Estimates for ideal, clean interfaces

With estimated r2SCAN+rVV10, we obtain for Sn(110) [I41/amd] covered by NbAs(103) [I41md] a separation work of 1.48 J/m².
With estimated r2SCAN+rVV10, we obtain for AlGaN2(100) [Pmc21] [wurtzite (11-20)] covered by Zr2InN(0001) [P63/mmc] (remark: this method failed a lab check: work of separation) a separation work of 3.45 J/m².
Calculations on PtCoO2(0001) [R-3m] covered by Ru7B3(0001) [P63mc] with estimated r2SCAN+rVV10 yield a separation work of 5.64 J/m².
Calculations on V-ended VB2(0001) (aluminium diboride type) covered by Hf(0001) with estimated r2SCAN+rVV10 (remark: this method has passed no lab check, and failed one on pairs that react) yield an ideal work of separation (W_sep) of 4.72 J/m².
Calculations on HfGe2(001) [Cmcm] covered by HoTl(100) [Pm-3m] with estimated r2SCAN+rVV10 yield a separation work of 2.66 J/m².
Calculations on MoTe2(0001) [P63/mmc] covered by LaSe(100) [Fm-3m] with estimated r2SCAN+rVV10 (remark: this method failed a lab check: work of separation) yield a separation work of 0.77 J/m².
Calculations on Ti3Se4(10-10) [P63/m] covered by Nb3Si2(110) [P4/mbm] with estimated r2SCAN+rVV10 yield a separation work of 2.9 J/m².
With estimated r2SCAN+rVV10, we obtain for Fe3Si(100) [Fm-3m] covered by TaC(100) [Fm-3m] a separation work of 3.63 J/m².
Calculations on W2B(001) [I4/mcm] covered by HfSi2(010) [Cmcm] with estimated r2SCAN+rVV10 yield a separation work of 6 J/m².
Calculations on PtO2(010) [Pnnm] covered by BaTiO3(110) [P4mm] with estimated r2SCAN+rVV10 yield a separation work of 1.69 J/m².
Calculations on InSe(0001) [R3m] covered by Pd(100) [Fm-3m] with estimated r2SCAN+rVV10 (remark: this method failed a lab check: work of separation) yield a separation work of 1.29 J/m².
Calculations on ZnAl2S4(110) [Fd-3m] covered by Re(0001) [P63/mmc] with estimated r2SCAN+rVV10 (remark: this method failed a lab check: work of separation) yield a separation work of 1.68 J/m².
With estimated r2SCAN+rVV10, we obtain for InS(010) [Pnnm] covered by CoAl(110) [Pm-3m] (remark: this method failed a lab check: work of separation) a separation work of 2.08 J/m².
Calculations on Ta3B2(110) [P4/mbm] covered by NiSi2(111) [Fm-3m] with estimated r2SCAN+rVV10 yield a separation work of 3.85 J/m².
Calculations on NbRu(101) [P4/mmm] covered by Ti5Si3(10-11) [P63/mcm] with estimated r2SCAN+rVV10 yield a separation work of 4.26 J/m².
Calculations on Ba2Nb5O9(001) [P4/mmm] covered by YbSi2(10-11) [P6/mmm] with estimated r2SCAN+rVV10 yield a separation work of 1.08 J/m².
With estimated r2SCAN+rVV10, we obtain for CdCl2(0001) [R-3m] covered by Bi2Te2Se(0001) [R-3m] a separation work of 0.17 J/m².
With estimated r2SCAN+rVV10, we obtain for RuAl2(101) [Fddd] covered by TaSi2(10-11) [P6422] (remark: this method failed a lab check: work of separation) a separation work of 3.34 J/m².
Calculations on SnSe(111) [Cmcm] covered by RuO2(110) [P42/mnm] with estimated r2SCAN+rVV10 (remark: this method failed a lab check: work of separation) yield a separation work of 1.29 J/m².
Calculations on TiSi(110) [Pnma] covered by ZrTe(10-11) [P-6m2] with estimated r2SCAN+rVV10 yield a separation work of 2.46 J/m².
With estimated r2SCAN+rVV10, we obtain for Fd-3m LuRh2(111) on Pm-3m YbHg(111) a separation work of 3.14 J/m².
Calculations on Sr(001) on TiC(110) (rock salt structure) with estimated r2SCAN+rVV10 (remark: this method has passed no lab check, and failed one on pairs that react) yield an ideal work of separation (W_sep) of 2.21 J/m².
With estimated r2SCAN+rVV10, we obtain for MoS2(0001) [P63/mmc] covered by Pd7Se4(110) [P21212] (remark: this method failed a lab check: work of separation) a separation work of 0.72 J/m².
With estimated r2SCAN+rVV10, we obtain for Fd-3m ZrMo2(110) on Fm-3m CoSi2(110) a separation work of 5.03 J/m².
With estimated r2SCAN+rVV10, we obtain for Ge2As2Te5(0001) [P-3m1] covered by InBi(001) [P4/nmm] (remark: this method failed a lab check: work of separation) a separation work of 0.31 J/m².
Calculations on RuGe(100) [P213] covered by Ba3As2O8(0001) [R-3m] with estimated r2SCAN+rVV10 yield a separation work of 0.65 J/m².
With estimated r2SCAN+rVV10, we obtain for ZnS(10-10) [P63mc] [4H polytype] covered by Sn(100) [I41/amd] (remark: this method failed a lab check: work of separation) a separation work of 0.53 J/m².
With estimated r2SCAN+rVV10, we obtain for P6/mmm YSi2(10-10) on I4/mmm NbPd3(001) a separation work of 4.65 J/m².
Calculations on P6/mmm YGa2(0001) on R-3c AlF3(01-12) with estimated r2SCAN+rVV10 (remark: this method failed a lab check: work of separation) yield a separation work of 1.25 J/m².
With estimated r2SCAN+rVV10, we obtain for Hf3Al3C5(0001) [P63/mmc] covered by TaNi3(001) [Pmmn] a separation work of 3.82 J/m².
With estimated r2SCAN+rVV10, we obtain for GeS(001) [Pnma] covered by ZrMo2(100) [Fd-3m] (remark: this method failed a lab check: work of separation) a separation work of 3.13 J/m².
With estimated r2SCAN+rVV10, we obtain for I41/amd ThSiO4(100) on I41/amd TbAsO4(100) a separation work of 1.88 J/m².